Estimates from a network trained on simulations for possibly hypothetical materials (not calculations)

We ran ML-r2SCAN on Ba2PtGe2 (C2/m) and found that its imaginary part of the interband dielectric function at 0.75 eV is 21.8.